| Crystal | Symmetry | System | Method | Remark | Result |
|---|---|---|---|---|---|
| crystalline CoZn/HfO2 stack, with 7 interfacial O atoms per nm² | - | - | ML-r2SCAN | a learned potential made the glass | unrelaxed work of separation 2.92 J/m2 |
| Mg3MnCl8 | R-3m | - | ML-r2SCAN+U+rVV10 | - | hole effective mass 3.21 m_e |
| Al0.7Y0.3O1.5/Si gate stack | - | - | ML-r2SCAN with hybrid band edges | a learned potential made the glass; this method failed a lab check | conduction band offset (Al0.7Y0.3O1.5 relative to Si) 1.66 eV |
| junction between In0.125Al0.875As0.6875P0.3125 and ZnMgS (Zn fraction 0.5625) (substrate: Zn0.9375Cd0.0625S(001)) | - | - | ML-HSE06 with spin–orbit coupling | this method failed a lab check | conduction band discontinuity ΔE_c (positive if higher in Zn0.5625Mg0.4375S) 0.41 eV |
| film of WSe2(0001) on TaRuSb(110) | - | - | ML-r2SCAN+rVV10 with HSE06 band edges | - | valence band discontinuity ΔE_v (positive if higher in WSe2) -0.41 eV |
| Zn2TeS | I-42d | - | ML-DD-r2SCANH with spin-orbit coupling | - | predicted energy gap 2.76 eV |
| Sr9Ca3Sn8P16 | Pm | Sn on P's site | ML-HSE06 | further charges may be stable | (+1/0) CTL above the VBM 0.16 eV |
| Na6Sc4Tl6Si3Te14Se3 | Pmm2 | - | ML-HSE06 | - | predicted energy gap 1.02 eV |
| glassy Si0.54Zr0.32Sc0.14O1.93 | - | - | ML-r2SCAN+rVV10 | a learned potential made the glass | mass per unit volume 3.44 g/cm³ |
| Sr3Ta/ZrO2 stack | - | - | ML-r2SCAN | a learned potential made the glass; this method failed a lab check | metal gate effective work function 3.54 eV |
| TiZrO4/Si gate stack | - | - | ML-r2SCAN with hybrid band edges | a learned potential made the glass; this method failed a lab check | conduction band offset (TiZrO4 relative to Si) 0.42 eV |
| SnCaK2S4(1 0 0) surface | I-4 | - | ML-r2SCAN | - | E_ad of Cl using r²SCAN -0.47 eV |
| film of HfSiO4(101) on BaF2(111) | - | - | ML-r2SCAN+rVV10 with HSE06 band edges | - | valence band discontinuity ΔE_v (positive if higher in HfSiO4) 2.30 eV |
| HfTi7O16 | P2/m | (101) surface | an ML model of the study of adsorption in HSE06 (starting from r2SCAN+rVV10's structures) | - | hybrid-DFT (HSE06) adsorption energy for *H -0.05 eV |
| glassy Si0.56Sn0.3Ga0.14O1.93 | - | - | ML-r2SCAN | a learned potential made the glass | static relative permittivity ε_r 6.92 |
| film of BAs(110) on Y3GaO6(110) | - | - | ML-r2SCAN+rVV10 with HSE06 band edges | - | valence band discontinuity ΔE_v (positive if higher in BAs) 3.11 eV |
| Sn(100) on LiF(110) (rock salt structure) | - | - | ML-r2SCAN+rVV10 with HSE06 band edges | - | barrier height Φ_Bn 6.11 eV |
| InCaN | Cmcm | - | ML-r2SCAN | without LO-TO splitting | maximum zone-center phonon frequency (no LO-TO splitting) 524 cm⁻¹ |
| SnS monolayer in contact with AuAl2(111) | - | - | ML-r2SCAN+rVV10 with HSE06 band edges | this method failed a lab check | barrier height Φ_Bn 0.85 eV |
| CaPO3 | Cmcm | - | ML-HSE06 | - | predicted energy gap 5.09 eV |
| glassy Si0.74La0.18Al0.08O1.87 | - | - | ML-r2SCAN+rVV10 | a learned potential made the glass | formation energy E_f -3.14 eV/atom |
| Cd2HgTe2S | Cmc21 | - | ML-r2SCAN+rVV10 | - | average linear thermal expansion coefficient at 300 K 4.2 ×10⁻⁶ K⁻¹ |
| ScPd3/H-terminated diamond(111) metal-semiconductor junction | - | - | ML-r2SCAN with HSE06 band edges | this method failed a lab check | barrier height Φ_Bn 4.48 eV |
| amorphous Hf60W31Zr9 oxide | - | - | ML-r2SCAN with HSE06's shift | a learned potential made the glass; this method failed a lab check | predicted Tauc optical gap 4.17 eV |
| Fm-3m Ag(111) on P41212 TeO2(100) | - | - | ML-r2SCAN+rVV10 with HSE06 band edges | this method failed a lab check | barrier height Φ_Bn 1.54 eV |
| VYGe | I4/mmm | - | ML-r2SCAN | - | predicted energy gap 0.00 eV |
| Y2Be3N4 | Fmmm | Be migration by the vacancy mechanism, charge: 2, path: the easiest | ML-r2SCAN on a learned potential's paths | - | activation energy for migration 1.76 eV |
| ZrNCl monolayer in contact with Ag(111) | - | - | ML-r2SCAN+rVV10 | - | unrelaxed work of separation W_sep 0.42 J/m2 |
| Ir4BeZn2Ga | P4/mmm | (103) surface | ML-r2SCAN | - | surface formation energy 2.25 J/m2 |
| GeSi3O8 | P3221 | Zn(Ge) center, under the most favorable growth conditions for the defect | ML-r2SCAN with HSE06 band edges | further charges may be stable | formation energy (E_F = E_g/2) 2.53 eV |
| Zn3Cu2Rh2 | R-3m | - | ML-r2SCAN | - | E_form -0.24 eV/atom |
| TiSe2(0001)/MgO(100) interface, coincidence cell 2 | - | - | ML-r2SCAN+rVV10 with HSE06 band edges | this method failed a lab check | barrier height Φ_Bn 5.30 eV |